{"formula": "PbRbF6·4H2O", "sg": "P21/c", "case": "(111) surface, from the bulk band edges", "xc": "ML-r²SCAN+rVV10", "ionization potential [eV]": 8.2}
{"formula": "(101) Ni1 V1 surface", "sg": "#123", "xc": "an ML model of the study of adsorption in HSE06+D4 (starting from r²SCAN's structures)", "adsorption energy of H by HSE06+D4 [eV]": -1.1}